Estimates for ideal, clean interfaces

According to ML-r2SCAN+rVV10, the orthorhombic Sb$_2$S$_3$(101)/cubic RbF(100) interface has an interface separation energy of 0.3 J/m^2.

At the ML-r2SCAN+rVV10 level, the hexagonal Mo$_2$GaC(0001)/orthorhombic LaRh(010) interface shows an interface separation energy of 2.9 J/m^2.

According to ML-r2SCAN+rVV10, the TiSi$_2$(010) [Fddd]/rhombohedral NiS(10-11) interface has an interface separation energy of 2.5 J/m^2.

At the ML-r2SCAN+rVV10 level, the cubic BaSe(100)/tetragonal Ca$_4$Sb$_2$O(001) interface shows an interface separation energy of 1 J/m^2.

At the ML-r2SCAN+rVV10 level, I4/mmm NbPd3(001) on Fm-3m Cu(110) shows an interface separation energy of 3.7 J/m^2.

According to ML-r2SCAN+rVV10, the cubic RuSi(110)/B2 TlCl(110) interface has an interface separation energy of 0.7 J/m^2.

According to ML-r2SCAN+rVV10, Fm-3m Ir2P(111) on P63/m Nb3S4(10-10) has an interface separation energy of 2.1 J/m^2.

At the ML-r2SCAN+rVV10 level, the cubic antiperovskite Ca$_3$PN(110)/monoclinic As$_2$S$_3$(010) interface shows an interface separation energy of 0.7 J/m^2.

At the ML-r2SCAN+rVV10 level, the β-Ta$_2$N(0001)/Cu3Au-type NbIr$_3$(111) interface shows an interface separation energy of 6 J/m^2.

At the ML-r2SCAN+rVV10 level, the grossite CaAl$_4$O$_7$(100)/trigonal Rb$_2$PtC$_2$(11-20) interface shows an interface separation energy of 1.2 J/m^2.

According to ML-r2SCAN+rVV10, the rhombohedral Y$_2$C(10-14)/monoclinic Zn$_3$Mo$_2$O$_9$(001) interface (remark: this method failed a lab check: work of separation) has an interface separation energy of 2.8 J/m^2.

According to ML-r2SCAN+rVV10, the cubic Laves phase YRh$_2$(110)/B1 MgO(100) interface (remark: this method failed a lab check: work of separation) has an interface separation energy of 1.2 J/m^2.

At the ML-r2SCAN+rVV10 level, P4/mmm SrNb4O6(001) on Pm-3m YB6(111) shows an interface separation energy of 1 J/m^2.

At the ML-r2SCAN+rVV10 level, P63/mmc TiSe(10-10) on P4/nmm PbBrF(001) (remark: this method failed a lab check: work of separation) shows an interface separation energy of 0.2 J/m^2.

At the ML-r2SCAN+rVV10 level, the face-centered cubic Pd(110)/rhombohedral TlBiS$_2$(01-12) interface (remark: this method failed a lab check: work of separation) shows an interface separation energy of 2.3 J/m^2.

According to ML-r2SCAN+rVV10, the cubic V$_3$Sn(100)/tetragonal Ta$_2$Si(101) interface has an interface separation energy of 4.5 J/m^2.

At the ML-r2SCAN+rVV10 level, Im-3m Li(110) on I41/amd YVO4(110) (remark: this method failed a lab check: work of separation) shows an interface separation energy of 1.3 J/m^2.

At the ML-r2SCAN+rVV10 level, P6222 NbSi2(0001) on P4/mmm CuAu(001) shows an interface separation energy of 3.6 J/m^2.

According to ML-r2SCAN+rVV10, the body-centered cubic Mo(100)/SiC(100) [F-43m] interface (remark: this method failed a lab check: work of separation) has an interface separation energy of 5.4 J/m^2.

According to ML-r2SCAN+rVV10, the cubic HoTe(100)/orthorhombic YSi(001) interface has an interface separation energy of 1.1 J/m^2.

At the ML-r2SCAN+rVV10 level, the tetragonal TaTe$_4$(110)/anti-ThCr2Si2-type Gd$_2$BiO$_2$(101) interface shows an interface separation energy of 0.7 J/m^2.

At the ML-r2SCAN+rVV10 level, the AlF$_3$(10−10) (rhombohedral trifluoride structure)–RuAl(110) interface (remark: this method failed a lab check: a work of adhesion's change between two substrates) shows a work of interfacial separation per unit area of 1 J/m^2.

At the ML-r2SCAN+rVV10 level, the cubic TaC(100)/hexagonal BeO(11-20) interface (remark: this method failed a lab check: work of separation) shows an interface separation energy of 2.3 J/m^2.

According to ML-r2SCAN+rVV10, the SrMoO$_4$(112) (scheelite structure)–Nb(110) interface (remark: this method failed a lab check: a work of adhesion's change between two substrates) has a work of interfacial separation per unit area of 1.7 J/m^2.